Estimates, from a fitted model

# ML-estimated Young's modulus [gigapascals]; ML-estimated volume per atom V₀ [Å³]; ML-estimated compression modulus [gigapascals]; ML-estimated Debye temperature [kelvin]
CeTaWC3 329 12.91 220 418
V<sub>8</sub>O 168 12.90 190 417
CoRu<sub>4</sub> 414 13.15 290 503
Ta<sub>0.4806</sub>Ti<sub>0.0594</sub>Fe<sub>0.3</sub>Al<sub>0.16</sub> (R-3m) 248 15.10 210 357
Y<sub>0.01</sub>Sc<sub>0.99</sub> 76 25.1 56 346
MgNi<sub>2</sub>C 149 10.97 140 367
HfZrTaNbIrC<sub>5</sub> (Fm-3m) 386 11.68 280 490
Pt0.29Te0.71 82 25.1 63 209
Re<sub>0.76</sub>Mo<sub>0.24</sub> 367 14.89 330 346
Ti0.06Ta0.94C 514 10.98 340 605
CrV<sub>0.6</sub>Ni<sub>0.4</sub>P (Pnma) 262 12.07 170 534
Yb<sub>2</sub>Y<sub>2</sub>Er<sub>2</sub>Si<sub>6</sub>O<sub>21</sub> 187 12.71 150 500
Ti3Si0.2Ge0.8C2 (P63/mmc) 318 12.20 180 731
Li<sub>15</sub>La<sub>2</sub>CrSb<sub>4</sub>O<sub>22</sub> 146 10.19 100 538
Ti<sub>2</sub>Na<sub>3</sub>C<sub>4</sub>O 100 13.36 71 469
Ti<sub>7</sub>Nb<sub>3</sub>Si<sub>7</sub>N<sub>3</sub> 327 13.36 190 609
Zr<sub>0.77</sub>Nb<sub>0.23</sub>Ga 193 18.33 120 382
CaSn<sub>2</sub> 56 29.1 39 230
Fe<sub>5</sub>NbC<sub>6</sub> 330 9.04 250 641
SnPd<sub>5</sub> 144 15.44 170 265
TiLa2 44.4 30.4 36 175
Zr<sub>2</sub>Nb<sub>3</sub>B<sub>2</sub>K<sub>3</sub> 51 26.0 38 229
SrTl<sub>3</sub> 36.8 29.2 34 130
Ti<sub>3</sub>Si<sub>0.17</sub>Ge<sub>0.83</sub>C<sub>2</sub> 318 12.21 180 729